{"formula": "Pd2PtGe", "sg": "P4/mmm", "xc": "ML-r2SCAN meta-GGA", "interband part of Im ε(ω) at a photon energy of 1 eV": 29}
{"formula": "Au3Pt2Pd2Mg3", "sg": "P4/nmm", "xc": "ML-r2SCAN meta-GGA", "interband part of Im ε(ω) at a photon energy of 1 eV": 31}